Machine-learning estimates, not calculations

## monoclinic HfO2 (space group P21/c), interstitial Cu next to interstitial H
estimated hybrid DFT (HSE06) results
E<sub>b</sub> (energy cost of separating the pair) for neutral defects: 3.17 eV

## 4H-carborundum (space group #186), La–N defect pair (La<sub>Si</sub>–N<sub>C</sub>)
ML-estimated hybrid DFT (HSE06) results
remark: shallow levels aren't counted
(+2/+1) CTL above the VBM: 0.01 eV

## hexagonal lanthanum sesquioxide (space group #164), P interstitial migration, q = +1
ML-predicted DFT (r2SCAN) results
migration barrier: 1.33 eV

## α-quartz silicon(IV) oxide (space group #154), Al–vacancy defect pair (Al<sub>Si</sub>–Va<sub>Si</sub>)
ML-hybrid DFT (HSE06) results
remark: shallow levels aren't counted
(−2/−3) CTL above the VBM: 5.5 eV

## MgO (magnesium monoxide) (space group #225), complex formed by Y on the Mg site and vanadium in an interstitial position
ML-hybrid DFT (HSE06) results
E<sub>b</sub> (energy cost of separating the pair) for (Y<sub>Mg</sub>–vanadium<sub>i</sub>)<sup>•</sup> formed from Y<sub>Mg</sub><sup>•</sup> + vanadium<sub>i</sub><sup>×</sup>: 0.42 eV

## bixbyite scandium sesquioxide (space group #206), S interstitial migration, q = -2
surrogate DFT (r2SCAN) results
migration barrier: 1.9 eV

## wurtzite beryllium monoxide (space group #186), diffusion of O-site F via O vacancies, q = +1
ML-estimated DFT (r2SCAN) results
migration barrier: 4.76 eV

## monoclinic gallium sesquioxide, P–Sc defect pair (P<sub>O</sub>–Sc<sub>Ga</sub>)
surrogate hybrid DFT (HSE06) results
E<sub>b</sub> (energy cost of separating the pair) for (P<sub>O</sub>–Sc<sub>Ga</sub>)′ formed from P<sub>O</sub>′ + Sc<sub>Ga</sub><sup>×</sup>: -0.38 eV

## zircon (ZrSiO<sub>4</sub>), C–Ge defect pair (C<sub>O</sub>–Ge<sub>Zr</sub>)
ML-predicted hybrid DFT (HSE06) results
E<sub>b</sub> (energy cost of separating the pair) for E<sub>F</sub> at the VBM: 0.45 eV

## hafnon (hafnium(IV) silicate), Fe–Si defect pair (Fe<sub>Hf</sub>–Si<sub>Hf</sub>)
surrogate hybrid DFT (HSE06) results
remark: shallow levels aren't counted
(0/−1) CTL above the VBM: 1.51 eV

## β-trisilicon tetranitride (space group #176), Ge–Zr defect pair (Ge<sub>Si</sub>–Zr<sub>Si</sub>)
ML-predicted hybrid DFT (HSE06) results
remark: shallow levels aren't counted
(0/−2) CTL above the VBM: 4.39 eV

## zinc-blende gallium monoarsenide (space group #216), Mg–Re defect pair (Mg<sub>Ga</sub>–Re<sub>Ga</sub>)
ML-predicted hybrid DFT (HSE06) results
remark: shallow levels aren't counted
(+1/0) CTL below the CBM: 0.86 eV

## wurtzite gallium mononitride (space group #186), S–Ti defect pair (S<sub>N</sub>–Ti<sub>Ga</sub>)
ML-predicted hybrid DFT (HSE06) results
E<sub>b</sub> (energy cost of separating the pair) for neutral defects: 0.29 eV

## zinc-blende gallium monophosphide (space group #216), La interstitial migration, q = +3
surrogate hybrid DFT (HSE06) results
migration barrier: 1.57 eV

## 2H-tungsten(IV) selenide, Ca–Nb defect pair (Ca<sub>W</sub>–Nb<sub>W</sub>)
ML-predicted hybrid DFT (HSE06) results
remark: shallow levels aren't counted
(0/−1) CTL above the VBM: 0.28 eV

## rutile germanium(IV) oxide (space group #136), Ca–S defect pair (Ca<sub>Ge</sub>–S<sub>O</sub>)
ML-hybrid DFT (HSE06) results
E<sub>b</sub> (energy cost of separating the pair) for (Ca<sub>Ge</sub>–S<sub>O</sub>)<sup>•••••</sup> formed from Ca<sub>Ge</sub><sup>•</sup> + S<sub>O</sub><sup>••••</sup>: 4.24 eV